Estimated by a model fitted to DFT

Crystal & Space group & Case & Method & Complex binding energy for total charge -2 [eV] \\
\hline
zinc-blende SiGe & F-43m & nearest-neighbor pair of a N atom at an interstitial site and a B atom occupying a Ge site, an ordered alloy & ML-HSE06 & 0.08 \\